Surrogate-model predictions

Fd$\bar{3}$m Si(111)/C2/m MgV$_{2}$O$_{6}$(001) interface
functional: surrogate r²SCAN+rVV10
separation work: 1.38 J m-2

P$\bar{3}$1c Ti$_{3}$O(0001)/Im$\bar{3}$m Mo(110) interface
functional: surrogate r²SCAN+rVV10
separation work: 5.55 J m-2

Pm$\bar{3}$m RuAl(100)/P4/nmm SrTiN$_{2}$(001) interface
functional: surrogate r²SCAN+rVV10
remark: this method failed a lab check: work of separation
separation work: 2.11 J m-2

R$\bar{3}$ ZnPtF$_{6}$(01$\bar{1}$2)/P4$_{2}$/mnm MgTa$_{2}$O$_{6}$(101) interface
functional: surrogate r²SCAN+rVV10
separation work: 0.74 J m-2

Pnma PdSi(011) on Pnma ZrGe(001)
functional: surrogate r²SCAN+rVV10
separation work: 2.04 J m-2

C2/c Ta$_{2}$O$_{5}$(100)/Pnma GdGaO$_{3}$(110) interface
functional: surrogate r²SCAN+rVV10
separation work: 2.1 J m-2

Fm-3m CoSi2(111) on R-3m RbTmO2(10-11)
functional: surrogate r²SCAN+rVV10
remark: this method failed a lab check: work of separation
separation work: 0.64 J m-2

P$\bar{4}$m2 AlInP$_{2}$(100) [zincblende (110)]/P6/mmm Li$_{3}$N(10$\bar{1}$0) interface
functional: surrogate r²SCAN+rVV10
separation work: 1.51 J m-2

Cmcm TiSi2(010) on Fm-3m Co2MnSi(111)
functional: surrogate r²SCAN+rVV10
separation work: 4.61 J m-2

Pm$\bar{3}$m VIr$_{3}$(110)/Fm$\bar{3}$m CoSi$_{2}$(110) interface
functional: surrogate r²SCAN+rVV10
separation work: 5.12 J m-2

KCl(001)–Na(110) interface
functional: surrogate r²SCAN+rVV10
remark: this method failed a lab check: a work of adhesion's change between two substrates
ideal work of separation (W$_{sep}$): 0.17 J m-2

P6/mmm BaAg$_{5}$(10$\bar{1}$0)/P6$_{3}$/mmc Re(0001) interface
functional: surrogate r²SCAN+rVV10
separation work: 2.48 J m-2